Provenance: each value below was estimated by a machine-learned model emulating the named method, and none was calculated or measured. Some random noise has been added.

We report the ML-predicted r2SCAN+rVV10 impurity-modified work of separation for Hf(0001)/ZrO2(210) (polar orthorhombic hafnia structure) with Cl at a dose of 3.4e14 cm^-2 between film and substrate (remark: this method failed a lab check: a work of adhesion's change between two substrates) as 1.3 J/m².
ML-predicted r2SCAN bulk-to-interface segregation energy for an extra Pt atom between lattice sites where WGe2 meets Si(110) (remark: an idealized interface): about -2.23 eV.
Q: What is the ML-predicted r2SCAN+rVV10 work of separation (relaxed separated slabs minus the joined interface, per unit area, with the impurity on its preferred side) for Pd(111) deposited over S at a dose of 1.3e15 cm^-2 on tetragonal zirconia-type HfO2(101) (remark: this method failed a lab check: a work of adhesion's change between two substrates)? A: 0.5 J/m2.
Going by ML-predicted r2SCAN+rVV10, the work of separation for TaSi2(0001) (C40 structure) covered first with P at a coverage of 0.60 ML and then with Cu(001) (remark: this method has passed no lab check, and failed one on pairs that react) should be 2.2 J/m².
For an interface between Mo (bcc) and Ge(001) containing an interstitial Pd atom (remark: an idealized interface), ML-predicted r2SCAN gives the solute segregation energy (energy with the dopant at its preferred interface site less that with it in the semiconductor) as -1.5 eV.
We consider Si (Fd-3m) containing Cl occupying one Si site and the Cr-on-Si substitution as nearest neighbours, for which the ML-predicted HSE06 neutral-pair binding energy (positive when the pair is more stable than its separate neutral parts) is about 2.48 eV.
Note on the Mo interstitial and a single Al interstitial in adjacent positions in the Si (Fd-3m) lattice: binding energy (drop in energy from two distant neutral defects to one neutral pair) with ML-predicted HSE06 is 0.9 eV.
For a substitutional Se atom where ScNi2Ga meets Si(001) (remark: an idealized interface), the ML-predicted r2SCAN segregation energy (dopant energy at the best interface site minus that inside the semiconductor) is about -2.4 eV.
Here the relaxed adhesion energy (work per area to split the interface, minimized over which surface keeps the impurity) for NiAl(110) bonded to N-ended ε-TaN-type TaN(11-21) with Al at an areal density of 8.6 nm^-2 in between (remark: not checked against measurements) is given by ML-predicted r2SCAN as 2.4 J/m².
We report the ML-predicted HSE06 sequential binding energy (energy with which the preformed neutral cluster holds one further neutral interstitial) for the defect in Ge (Fd-3m) made by adding an interstitial Ni atom to the vacancy-dopant cluster Te3V as about 1.32 eV.
With ML-predicted r2SCAN, the relaxed adhesion energy (work per area to split the interface, minimized over which surface keeps the impurity) for the NiAl(110)-on-fluorite-type CoSi2(110) interface carrying 10.0 atoms of H per square nanometre (remark: not checked against measurements) is about 1.0 J/m².
